Surrogate-model predictions

[ML-DFT-r2SCAN] SiGe [F-43m], Cu migration by the interstitial mechanism, ordered zinc-blende, charge -1: migration barrier = 0.57 eV
[ML-DFT-r2SCAN] diamond-cubic carbon, Hfᵢ diffusion, q = +2: migration barrier = 2.85 eV
[ML-DFT-HSE06] bixbyite indium(III) oxide, Agᵢ diffusion, q = +2: migration barrier = 0.82 eV
[ML-predicted DFT-r2SCAN] WSe2 [P63/mmc], F migration by the interstitial mechanism, bulk 2H, charge +1: migration barrier = 1.46 eV